1. rhombohedral ordered Y2Se0.25S0.75 [R-3m, #166]: ML-HSE predicted band gap 0.00 eV
2. NiAl(110) on LiTaO3(10−10) (lithium niobate structure): ML-r2SCAN+rVV10 with HSE06 band edges electron barrier 1.10 eV
3. In0.5Al0.5As/Zn0.4375Cd0.5625S0.6875Te0.3125 on GaSb(001): ML-HSE06 + SOC (remark: this method failed a lab check) hole barrier from the first layer into the second 0.31 eV
4. tetragonal vanadium niobium carbide VNb4C4 [I4/m, #87]: ML-r²SCAN predicted band gap 0.00 eV